Please note that all values here are machine-learned estimates of the indicated method's results, not actual calculations or measurements. Some random noise has been added.

Note that the surrogate HSE06 defect-pair binding energy (all species neutral, positive for attraction) for a single C interstitial directly beside substitutional Hf in germanium is 2.2 eV.
If surrogate HSE06 is used for a substitutional Cu atom paired with Hf on the Ge sublattice at nearest-neighbour distance in germanium (remark: all defects neutral), the resulting binding energy is 1.13 eV.
For a vacancy with three Se and one Te on neighbouring lattice sites in Si (Fd-3m), surrogate HSE06 gives the total binding energy (energy released on assembling the neutral cluster from isolated neutral defects) as about 10.5 eV.
When Mo on a host lattice site in the first coordination shell of a substitutional Nb atom in Si (Fd-3m) (remark: all defects neutral) is treated with surrogate HSE06, the defect-pair binding energy is 3.3 eV.
The surrogate HSE06 functional places the pair binding energy (neutral charge states, negative if unbound) for vanadium on the Ge sublattice and Fe at an interstitial site on neighbouring sites in SiGe at 1.32 eV.
Checked the surrogate HSE06 vacancy-dopant cluster binding energy (amount by which the neutral cluster lies below all its isolated neutral parts) for the Sn3AlV cluster in Si and got 3.35 eV.
The surrogate HSE06 result for the interstitial trapping energy of the dopant-decorated vacancy In2V in silicon with interstitial Ni attached (remark: all defects neutral) is 1.62 eV.
Entry for a single Se atom replacing Ge as a nearest neighbour of Mg at a site normally held by Ge in SiGe, ordered as zinc blende (the real alloy is random) (remark: all defects neutral): surrogate HSE06 pair binding energy = about 1.7 eV.
Surrogate HSE06 cumulative binding energy for a vacancy with two Ge and two N on neighbouring lattice sites in silicon (remark: all defects neutral): 5.9 eV.
System: a pair of adjacent defects in SiGe, ordered as zinc blende (the real alloy is random) comprising the Re-on-Si substitution and a single In atom replacing Si; functional: surrogate HSE06; pair dissociation energy (energy needed to split the neutral pair into isolated neutral defects): 0.2 eV.
